Estimates, from a fitted model

Table. ML-estimated static dielectric constant.
PbTi$_{0.71}$Hf$_{0.29}$O$_{3}$ | 210
Pb$_{0.9}$Sb$_{0.1}$Te (Fm$\bar{3}$m, No. 225) | 390
PbTi$_{0.4}$Sn$_{0.6}$O$_{3}$ | 690
Sn$_{0.03}$Hg$_{0.97}$Cl (I4/mmm, No. 139) | 15
Ba1.25Sr0.75TaBNd0.036O6.05 | 27
MgCoAs$_{2}$O$_{7}$ | 8
Gd$_{2}$MnPtO$_{6}$ | 17
NdGdO3 | 25
BHO5SiZn | 6.5
Ba$_{2}$As$_{2}$O$_{7}$ | 9
HoTiNbO$_{6}$ | 26
Sr2EuNbO6 | 32
La$_{0.22}$Sr$_{0.536}$TiPb$_{0.134}$O$_{3}$ | 210
TbTiNbO6 | 28
Zn$_{0.02}$Mg$_{0.98}$I$_{2}$ | 7.4
CaFe$_{4}$O$_{7}$ | 18